Surrogate-model predictions

[ML-predicted r²SCAN+rVV10] P63/mmc Sr(10-10) on Pnma K2SO4(001) (remark: this method failed a lab check: work of separation): interface separation energy = 0.47 J m-2
[ML-predicted r²SCAN+rVV10] Ba5Nb4O15(0001) with a barium orthovanadate (0001) overlayer: interface separation energy = 1.54 J m-2
[ML-predicted r²SCAN+rVV10] iron diphosphide (101) with a copper(100) overlayer (remark: this method failed a lab check: work of separation): interface separation energy = 3.02 J m-2
[ML-predicted r²SCAN+rVV10] Fm-3m Rb2O(110) on F-43m CdS(110): interface separation energy = 0.94 J m-2
[ML-predicted r²SCAN+rVV10] I4/m Ti5Se4(100) on Fm-3m Au(110): interface separation energy = 1.3 J m-2
[ML-predicted r²SCAN+rVV10] interface between Pt3Sn(111) and zirconia(110) (polar orthorhombic hafnia structure) (remark: this method failed a lab check: a work of adhesion's change between two substrates): work of interfacial separation per unit area = 1.47 J m-2
[ML-predicted r²SCAN+rVV10] P63/mmc RhTe(10-10) on I4/mmm Ba2PbO4(001) (remark: this method failed a lab check: work of separation): interface separation energy = 0.52 J m-2
[ML-predicted r²SCAN+rVV10] zirconium monogermanide (001) with an YGe(010) overlayer: interface separation energy = 2.11 J m-2
[ML-predicted r²SCAN+rVV10] interface between zirconium(0001) and tantalum(V) nitride (110) (pseudobrookite structure) (remark: this method failed its lab check): work of interfacial separation per unit area = 3.75 J m-2
[ML-predicted r²SCAN+rVV10] silica(001) [P41212] with a nickel(II) sulfide (02-21) overlayer (remark: this method failed a lab check: work of separation): interface separation energy = 1.03 J m-2
[ML-predicted r²SCAN+rVV10] yttrium phosphide (100) with a silver(111) overlayer: interface separation energy = 1.25 J m-2
[ML-predicted r²SCAN+rVV10] interface between gold(001) and pentatitanium trisilicide (10−10) (Mn5Si3 structure) (remark: this method has passed no lab check, and failed one on pairs that react): work of interfacial separation per unit area = 3.24 J m-2
[ML-predicted r²SCAN+rVV10] ruthenium aluminide (100) with a CuAl(001) overlayer: interface separation energy = 5.12 J m-2
[ML-predicted r²SCAN+rVV10] Y4C5(100) with a Mo2GaC(0001) overlayer: interface separation energy = 2.38 J m-2
[ML-predicted r²SCAN+rVV10] hafnium(0001) with a Ta2GaC(0001) overlayer: interface separation energy = 5.22 J m-2
[ML-predicted r²SCAN+rVV10] MgAu(111) with an erbium arsenide (100) overlayer: interface separation energy = 1.38 J m-2
[ML-predicted r²SCAN+rVV10] barium stannate (110) with an YGe(010) overlayer (remark: this method failed a lab check: work of separation): interface separation energy = 2.3 J m-2
[ML-predicted r²SCAN+rVV10] interface between gold(001) and bismuth oxide (−101) (bismite structure) (remark: this method failed a lab check: a work of adhesion's change between two substrates): work of interfacial separation per unit area = 0.81 J m-2
[ML-predicted r²SCAN+rVV10] Al(111) on ZrO2(001) (tetragonal zirconia structure) (remark: this method failed a lab check: a work of adhesion's change between two substrates): work of interfacial separation per unit area = 1.27 J m-2
[ML-predicted r²SCAN+rVV10] magnesium(0001) with a tungsten disilicide (110) overlayer: interface separation energy = 2.28 J m-2
[ML-predicted r²SCAN+rVV10] Ho2O2Se(01-11) with a copper(110) overlayer (remark: this method failed a lab check: work of separation): interface separation energy = 1.38 J m-2
[ML-predicted r²SCAN+rVV10] YGa2(0001) with a vanadium nitride (100) overlayer: interface separation energy = 2.14 J m-2
[ML-predicted r²SCAN+rVV10] silver thiophosphate (100) with a rubidium chloride (100) overlayer: interface separation energy = 0.37 J m-2
[ML-predicted r²SCAN+rVV10] P-3m1 CaZn2P2(10-11) on F-43m InSb(110): interface separation energy = 0.39 J m-2
[ML-predicted r²SCAN+rVV10] Ni2In3(01-11) with a Pt2Ge3(201) overlayer: interface separation energy = 1.89 J m-2
[ML-predicted r²SCAN+rVV10] protactinium(110) with a tantalum hemicarbide (0001) overlayer: interface separation energy = 4.62 J m-2
[ML-predicted r²SCAN+rVV10] Cs2P3(001) with a trigonal germanium dioxide (10-11) overlayer: interface separation energy = 0.65 J m-2
[ML-predicted r²SCAN+rVV10] interface between platinum(111) and Ta-terminated ditantalum boride (001) (CuAl2 structure) (remark: this method has passed no lab check, and failed one on pairs that react): work of interfacial separation per unit area = 6.01 J m-2
[ML-predicted r²SCAN+rVV10] zirconium(10-11) with a bcc tungsten(100) overlayer: interface separation energy = 5.68 J m-2
[ML-predicted r²SCAN+rVV10] Im-3m Li(100) on I4/mcm W2B(001): interface separation energy = 2.34 J m-2
[ML-predicted r²SCAN+rVV10] tin dioxide (100) with a potassium bromide (100) overlayer: interface separation energy = 0.45 J m-2
[ML-predicted r²SCAN+rVV10] niobium disilicide (10-10) with a ruthenium diboride (100) overlayer: interface separation energy = 3.74 J m-2